These calculated values have been blurred a little, so none is exact

Within approximate HSE06, Al on Ga's site next to N on O's site in β-Ga2O3 (remark: Al_Ga–N_O(+3) has rearranged away from the named sites) is found to have a +3/+1 charge-state transition energy above the VBM of 1.06 eV. Ge migration by the vacancy mechanism in Y2O3 (space group Ia-3) (bixbyite, on Y's site, paired with a vacancy of Y, charge -2) was studied in approximate r2SCAN, where its migration energy (in all three dimensions) equals 2.63 eV. N on the O sublattice paired with Ti substituting for Zr at nearest-neighbour distance in monoclinic ZrO2 was studied in approximate HSE06 (remark: N_O–Ti_Zr(+7) may not be converged; N_O–Ti_Zr(+5) may not be converged), where its transition level above valence band (+7/+5) equals 0.83 eV. Within approximate HSE06, magnesium on the hafnium site paired with a Sr_Hf substitution in ferroelectric orthorhombic HfO2 (remark: the host may rearrange around Mg_Hf–Sr_Hf(0); the host may rearrange around Mg_Hf(0)) is found to have an energy lowering upon pairing, Mg_Hf(0) + Sr_Hf(0) → Mg_Hf–Sr_Hf(0) of 1.91 eV. A nearest-neighbor pair of Ge in place of one Ga atom and F on the N site in α-GaN was studied in approximate HSE06, where its neutral-state association energy equals 0.55 eV. The Sc_Hf substitutional defect with a single W atom replacing Hf as its nearest neighbour in Hf0.5Zr0.5O2 in hafnia's polar orthorhombic form, with Hf and Zr in alternate (001) planes was studied in approximate HSE06, where its pair binding energy at total charge +2 equals -0.2 eV. P on Si's site next to interstitial N in 4H-SiC (space group P63mc) was studied in approximate HSE06 (remark: N_i can rearrange into a lower defect), where its reaction energy gain for P_Si(+1) + N_i(0) → P_Si–N_i(+1) equals 0.45 eV. Within approximate r2SCAN, vanadium migration by the interstitial mechanism in Si (space group Fd-3m) (diamond-cubic, charge +2, unpaired electrons: 3) is found to have a three-dimensional migration energy of 1.69 eV.